These calculated values have been blurred a little, so none is exact

baddeleyite (O2Zr), Ga-Ti pair (Ga_Zr–Ti_Zr) by approximate HSE06 (remark: the host may rearrange around Ga_Zr–Ti_Zr(+1); the host may rearrange around Ga_Zr(+1)) → E_bind for Ga_Zr^{+} + Ti_Zr^{0} → (Ga_Zr–Ti_Zr)^{+} (isolated defects minus complex) 0.05 eV
monoclinic HfO2, In-Ta pair (In_Hf–Ta_Hf) by approximate HSE06 → E_bind for In_Hf^{-} + Ta_Hf^{-} → (In_Hf–Ta_Hf)^{2-} (isolated defects minus complex) -0.04 eV
4H-CSi, Ga-Ge pair (Ga_Si–Ge_Si) by approximate HSE06 → ε(-/0) − Ev 0.12 eV
alpha-Al2O3, Ga-H pair (Ga_Al–H_i) by approximate HSE06 → E_bind for Ga_Al^{0} + H_i^{-} → (Ga_Al–H_i)^{-} (isolated defects minus complex) 1.13 eV